A fitted model's guesses for materials that may not exist (not calculations):

Compound, Symmetry, Theory, Result
monoclinic Ca3MgNb2O9, C2, "ML-r²SCAN, quasi-harmonic to first order", mean linear thermal expansion at 300 K by r2SCAN 10.2 10⁻⁶/K
LaPr2Cu21Ge36, Cmme, ML-DFT-r2SCAN, mean linear thermal expansion at 300 K 13.8 ppm/K
trigonal CCrGaV, P-3m1, "ML-r²SCAN, quasi-harmonic to first order", mean linear thermal expansion at 300 K by r2SCAN 8.6 10⁻⁶/K
Pd4InAl, Pmn21, "ML-r²SCAN, quasi-harmonic to first order", mean linear thermal expansion at 300 K by r2SCAN 13.1 10⁻⁶/K